W2Fe5GeC2 (space group P4/mbm), neutral Fe vacancy, Fe-rich by ML-r²SCAN => defect formation enthalpy ΔH$_{f}$ 0.8 eV
I4/mmm In(101) on R-3m B6As(0001) by ML-r2SCAN+rVV10 (remark: this method failed a lab check) => ideal work of separation 2.0 J m⁻²